# A fitted model's guesses for materials that may not exist

Q: What does ML-r²SCAN+U give for Ba2CoVO6 in P21/m?
A: The predicted least direct gap slope with log volume is 0.2 eV.

Task: estimate the ML-DFT-r2SCAN result for MgB2S4 in P21/c.
Answer: predicted least direct gap slope with log volume 1.5 eV

Task: estimate the ML-r²SCAN+U result for BaV2O5 in Pmmn.
Answer: predicted least direct gap slope with log volume 0.7 eV

Q: What does ML-DFT-r2SCAN give for Mg2BeZnS4 in I-42m?
A: The predicted least direct gap slope with log volume is -3.1 eV.

Task: estimate the ML-r²SCAN+U result for ZnWF6 in R-3.
Answer: predicted least direct gap slope with log volume -0.1 eV

Q: What does ML-DFT-r2SCAN give for BiMgPd(PO4)3 in R3c?
A: The predicted least direct gap slope with log volume is -3.3 eV.

Q: What does ML-r²SCAN+U give for MgCaMn3O8 in C2/m?
A: The predicted least direct gap slope with log volume is -1.4 eV.

Task: estimate the ML-DFT-r2SCAN result for Ba2SnO4 (dibarium stannate) in Pnma.
Answer: predicted least direct gap slope with log volume -2.3 eV

Task: estimate the ML-r²SCAN+U result for FNiH9Sb2O10 in P-1.
Answer: predicted least direct gap slope with log volume 0.2 eV

Q: What does ML-DFT-r2SCAN give for Ca2CuF6 in P21/c?
A: The predicted least direct gap slope with log volume is 0.8 eV.

Task: estimate the ML-r²SCAN+rVV10 result for AlOBr in Pmmn.
Answer: predicted least direct gap slope with log volume -2.7 eV

Task: estimate the ML-r²SCAN+rVV10 result for PtIrBr7 in Pnma.
Answer: predicted least direct gap slope with log volume 0.3 eV

Task: estimate the ML-r²SCAN+U result for La3Sc3Fe2O14 in P21/c.
Answer: predicted least direct gap slope with log volume -1.7 eV

Q: What does ML-DFT-r2SCAN give for YInW2N6 in C2/c?
A: The predicted least direct gap slope with log volume is -1.5 eV.

Task: estimate the ML-r²SCAN+rVV10 result for MgKCrTe3 in P21/m.
Answer: predicted least direct gap slope with log volume -0.5 eV

Q: What does ML-DFT-r2SCAN give for RbAg3S2 in R3m?
A: The predicted least direct gap slope with log volume is 0.5 eV.

Task: estimate the ML-r²SCAN+rVV10 result for Si12H10Li2O6 in P43.
Answer: predicted least direct gap slope with log volume 1.7 eV

Task: estimate the ML-DFT-r2SCAN result for YBi2O4Cl in P4/mmm.
Answer: predicted least direct gap slope with log volume 2.0 eV

Task: estimate the ML-DFT-r2SCAN result for VSe2I2 in C2/m.
Answer: predicted least direct gap slope with log volume 0.9 eV

Task: estimate the ML-r²SCAN+rVV10 result for C3H14FGe2TlN2O7 in P-1.
Answer: predicted least direct gap slope with log volume -0.6 eV

Task: estimate the ML-DFT-r2SCAN result for LiEuF4 in I41/a.
Answer: predicted least direct gap slope with log volume -0.5 eV

Task: estimate the ML-r²SCAN+rVV10 result for Ga2SiSeTe2 in P-1.
Answer: predicted least direct gap slope with log volume 1.8 eV